Machine-learning estimates, not calculations

## cubic Ge(111)/cubic NaBr(100)
surrogate r2SCAN+rVV10 results
interface separation energy: 0.35 J/m^2

## Sr-terminated cubic perovskite-structured SrMoO3(001) covered by Sr(111)
surrogate r2SCAN+rVV10 results
remark: this method has passed no lab check, and failed one on pairs that react
work of interfacial separation per unit area: 0.92 J/m^2

## R3m InSe(0001) on C2/m Lu2Si2O7(010)
surrogate r2SCAN+rVV10 results
interface separation energy: 0.44 J/m^2

## I4/mmm In(001) on Cmc21 Rb2Se3(110)
surrogate r2SCAN+rVV10 results
remark: this method failed a lab check: work of separation
interface separation energy: 0.44 J/m^2

## cubic SrPd2(111)/orthorhombic LaGaO3(110)
surrogate r2SCAN+rVV10 results
remark: this method failed a lab check: work of separation
interface separation energy: 1.68 J/m^2

## Fddd TiGe2(111) on Fm-3m Pb(111)
surrogate r2SCAN+rVV10 results
interface separation energy: 1.04 J/m^2

## tetragonal Ti5Se4(100)/trigonal NiTe2(0001)
surrogate r2SCAN+rVV10 results
interface separation energy: 0.53 J/m^2

## Co(0001) on ThO2(110) (fluorite structure)
surrogate r2SCAN+rVV10 results
remark: this method failed a lab check: a work of adhesion's change between two substrates
work of interfacial separation per unit area: 1.09 J/m^2